Estimated by a model fitted to DFT

formula & space group & case & method & remark & result \\
\hline
alpha-tin monoxide & P4/nmm & Ge_{Sn}-Va_{Sn} associate & estimated HSE06 & shallow levels aren't counted & (-1/-2) thermodynamic transition level above the valence band edge 0.17 eV \\
rutile tin dioxide & P42/mnm & P_{O}-P_{Sn} associate & estimated HSE06 & - & pairing energy (energy cost of separating the pair) for P_{O}[+3] + P_{Sn}[+1] -> (P_{O}–P_{Sn})[+4] 0.87 eV \\
hexagonal gallium nitride & - & S_{N}-Cr_{i} associate & surrogate HSE06 & - & pairing energy (energy cost of separating the pair) for S_{N}[+1] + Cr_{i}[+3] -> (S_{N}–Cr_{i})[+4] -1.78 eV \\
monoclinic zirconia & P21/c & N_{O}-Sn_{Zr} associate & ML-HSE06 & - & pairing energy (energy cost of separating the pair) for neutral defects 0.37 eV \\
rutile titanium dioxide & P42/mnm & F_{O}-N_{i} associate & ML-HSE06 & - & pairing energy (energy cost of separating the pair) for Fermi level in the middle of the gap 0.06 eV \\
hafnium oxide & P21/c & N_{i} diffusion, monoclinic, 1+ charge state & ML-predicted r²SCAN & - & migration barrier 2.23 eV \\
2H-WS2 & P63/mmc & Ge on W's site next to O on S's site & surrogate HSE06 & - & pairing energy (energy cost of separating the pair) for Fermi level at the conduction band minimum 0.17 eV \\
ZB indium phosphide & - & Ga_{P}-Se_{P} associate & ML-estimated HSE06 & shallow levels aren't counted & (+2/+1) thermodynamic transition level above the valence band edge 0.26 eV \\